Machine-learned estimates follow: all values approximate what the named method would give, and none is a calculation or measurement. Some random noise has been added.

Density functional theory with ML-HSE06 puts the pair binding energy for bixbyite In2O3 containing an extra Ti atom between lattice sites and one Sb atom in place of a host O atom as nearest neighbours (remark: all defects neutral) at 2.0 eV.
The ML-HSE06 value of the pair binding energy (energy of the isolated neutral defects minus that of the neutral pair) for the nearest-neighbour configuration of H at an interstitial site and one S atom in place of a host O atom in monoclinic HfO2 is 0.3 eV.
As for fluorite CeO2 containing Bi at a site normally held by Ce and a vacant O site as nearest neighbours, the neutral binding energy (referenced to the two isolated neutral defects, positive if pairing is favoured) with ML-HSE06 comes out at 0.58 eV.
We consider bulk 2H-WS2 with a single Bi atom replacing W sitting right next to an interstitial N atom (remark: all defects neutral), for which the ML-HSE06 defect-defect binding energy is 0.9 eV.
Result for a defect pair in crystalline InGaZnO4, with Ga and Zn ordered in rows with B on the In sublattice next to Ba on the In sublattice (remark: all defects neutral), ML-HSE06 level, pairwise binding energy: 1.0 eV.
Note on the Sb-on-S substitution adjacent to an extra Au atom between lattice sites in bulk 2H-WS2: defect-pair binding energy (all species neutral, positive for attraction) with ML-HSE06 is 0.3 eV.
When a single Re atom replacing Si with B substituting for Si as its nearest neighbour in SiC (P63mc) (remark: all defects neutral) is treated with ML-HSE06, the defect-pair binding energy is 0.9 eV.
At the ML-HSE06 level, the pair binding energy (energy of the isolated neutral defects minus that of the neutral pair) for N at an interstitial site taken up by the V_In defect in InGaZnO4 is about 3.5 eV.
The ML-HSE06 pairwise binding energy for C substituting for Zn paired with B at an interstitial site at nearest-neighbour distance in ZnTe (F-43m) (remark: all defects neutral) is about 3.55 eV.
For the binding energy (cost of moving the two defects far apart, all species neutral) of interstitial Al adjacent to Zr substituting for C in diamond, ML-HSE06 yields 2.5 eV.
The short answer is that the ML-HSE06 pairing energy (isolated neutral defects minus neutral pair, positive if bound) for a pair of adjacent defects in hafnon, HfSiO4 comprising a single Pd atom replacing Si and Fe at an interstitial site is 6.5 eV.
ML-HSE06 predicts the neutral-pair binding energy (positive when the pair is more stable than its separate neutral parts) for a single Te atom replacing S paired with Ga substituting for W at nearest-neighbour distance in bulk 2H-WS2 to be 0.1 eV.
